1. Ge–Si–As–Se glass (25 at.% Ge, 12 at.% Si, 18 at.% As and 45 at.% Se): an ML model of a learned potential mass per unit volume 4.14 g/cm³